Estimates for ideal, clean interfaces

compound; method; remark; W_sep [J/m^2]
NdCd(100)/Cu₃Au(100); surrogate r²SCAN+rVV10; -; 3.19
NbIr₃(100)/WSi₂(110); surrogate r²SCAN+rVV10; -; 5.44
P6/mmm YB2(10-11) on P-4m2 AlInAs2(100) [zincblende (110)]; surrogate r²SCAN+rVV10; this method failed a lab check: work of separation; 1.66
Pm-3m NbRh3(110) on I-42d CuGaS2(101); surrogate r²SCAN+rVV10; this method failed a lab check: work of separation; 2.43